Estimates, from a fitted model

Columns: ML-estimated electron effective mass [m₀]; ML-estimated E_g [eV]; ML-estimated compression modulus [GPa]; ML-estimated electronic dielectric constant; ML-estimated fusion temperature [K]
Sr3N2 (strontium nitride), 0.26 0.99 61 6.0 1527
Ca2.6Y1.4Bi3, 0.48 0.23 43.6 13 1672
In0.94Nb0.06P, 0.10 1.35 66 10 1258
ordered CaTe0.8Se0.2 (C2/m), 0.41 3.51 42.9 5.7 2091
Cr2Si3Cd3P10, 0.76 0.77 82 13 1265
Zn3MgLaGeP5, 0.43 1.01 70 11 1465
RuAl0.02S1.93, 0.41 1.41 190 13 1879
Pb0.4Sn0.6Se (Fm-3m), 0.053 0.09 52 29 1197